Estimated by a model fitted to DFT

[ML-estimated r2SCAN+rVV10] Fm-3m Rh(110) on Pmmm KAuO2(001) (remark: this method failed a lab check: work of separation): ideal work of separation (W_sep) = 0.5 J/m²
[ML-estimated r2SCAN+rVV10] Sr3Ti2O7 (001) (I4/mmm) with a SnSe2 (0001) (P-3m1) overlayer: ideal work of separation (W_sep) = 0.4 J/m²
[ML-estimated r2SCAN+rVV10] LuTaO4 (010) (P2/c) with a PrH2 (111) (Fm-3m) overlayer (remark: this method failed a lab check: work of separation): ideal work of separation (W_sep) = 1 J/m²
[ML-estimated r2SCAN+rVV10] LiPb (11-20) (R-3m) with a Pb (110) (Fm-3m) overlayer: ideal work of separation (W_sep) = 0.9 J/m²
[ML-estimated r2SCAN+rVV10] NbTe2 (20-1) (C2/m) with a LiPb (10-11) (R-3m) overlayer: ideal work of separation (W_sep) = 1 J/m²
[ML-estimated r2SCAN+rVV10] Fm-3m TbAs(100) on I4/mmm Pa(101): ideal work of separation (W_sep) = 2.4 J/m²
[ML-estimated r2SCAN+rVV10] SrMoO4 (001) (I4_1/a) with a LaTaO4 (100) (P2_1/c) overlayer: ideal work of separation (W_sep) = 0.8 J/m²
[ML-estimated r2SCAN+rVV10] SrHBr (001) (P4/nmm) with a W (100) (Im-3m) overlayer (remark: this method failed a lab check: work of separation): ideal work of separation (W_sep) = 0.7 J/m²